Neural-network predictions (not calculations)

[ML-r2SCAN] InAlAs2(110) covered by Hf2Ga: areal energy density of the interface = 0.35 J m-2
[ML-r2SCAN] Ge(110) covered by BeAu: areal energy density of the interface = 0.81 J m-2
[ML-r2SCAN] InGaP2(001) covered by ReSi: areal energy density of the interface = 1.37 J m-2
[ML-r2SCAN] ZrGa on CdSe(10-10): areal energy density of the interface = -0.34 J m-2
[ML-r2SCAN] CdZnTe2(110) covered by YAu: areal energy density of the interface = -0.41 J m-2
[ML-r2SCAN] O-terminated diamond(001) covered by Ga: areal energy density of the interface = -2.71 J m-2
[ML-r2SCAN] BAs(110) covered by PdSn4: areal energy density of the interface = 1.03 J m-2
[ML-r2SCAN] ZnO(10-10) covered by ZrB12: areal energy density of the interface = 0.41 J m-2
[ML-r2SCAN] diamond(001) covered by Sc5Si3: areal energy density of the interface = 3.29 J m-2
[ML-r2SCAN] 3C-SiC(110) covered by Ni2Ge: areal energy density of the interface = 1.93 J m-2
[ML-r2SCAN] NiSi2 on GaN(000-1): areal energy density of the interface = 1.21 J m-2
[ML-r2SCAN] WIr3 on O-terminated diamond(111): areal energy density of the interface = -0.96 J m-2
[ML-r2SCAN] GdSi2 on AlGaAs2(110): areal energy density of the interface = -0.18 J m-2
[ML-r2SCAN] CoSi on Ga2AsP(110): areal energy density of the interface = 1.80 J m-2
[ML-r2SCAN] H-terminated diamond(111) covered by Au3In: areal energy density of the interface = -0.64 J m-2
[ML-r2SCAN] Pd3Pb on ZnO(0001): areal energy density of the interface = 1.06 J m-2
[ML-r2SCAN] Ti3SiC2 on InGaP2(110): areal energy density of the interface = -0.89 J m-2
[ML-r2SCAN] GaN(10-10) covered by Be5Au: areal energy density of the interface = -0.12 J m-2
[ML-r2SCAN] diamond(111) covered by HfB2: areal energy density of the interface = 3.87 J m-2
[ML-r2SCAN] Au5Sn on GaAs(001): areal energy density of the interface = 0.38 J m-2
[ML-r2SCAN] RhO2 on Si(111): areal energy density of the interface = -6.57 J m-2
[ML-r2SCAN] Ge(110) covered by TaNi2Ga: areal energy density of the interface = 0.79 J m-2
[ML-r2SCAN] ZnO(0001) covered by Co3B: areal energy density of the interface = 2.14 J m-2
[ML-r2SCAN] GaN(000-1) covered by Hf5Ge3: areal energy density of the interface = 0.64 J m-2